Estimates, from a fitted model

For each compound: ML-estimated volume per atom [Å³/atom]; ML-estimated melting point T_m [K]
Cs9Be3Zn2H19 | 20 699
NiHfAs (Pnma, orthorhombic) | 15.0 1896
CaH6C5Br3Cl3O2 | 16.9 420
MgV2BaLi2O8 | 12.5 1439
Ba6NaP7O24 | 15.4 1498
NbLaSr2Se6 | 27 1505
Al5Fe5Si2C2 | 11.7 1481
Al3MgPrF14 | 12.2 1132
YbYSr2O6 | 14.9 2260
Ba2LiRuO6 | 13.3 1476
GaNb | 16.4 1862
FeH6Ru2Si6Br6O9 | 17.7 662
DyCsP4O12 | 14.6 1232
RuZrBa3O7 | 15.2 2064
BiGaOCl4 | 26 586
Cd5FGa3O9 | 12.8 1551
Rb2MgSi (P-43m, cubic) | 40 825
Al2NaI5O | 36 601
Tl14Rb2Ge3O14 | 22 826
NdMoH3C5TeO8 | 13.9 790
SC6Au5H4 | 14.5 706
Pd4Cs9Br23 | 35 696
Al2Cu2Bi2S2.95O0.05Cl8 | 25 662
O2VBr | 17.6 698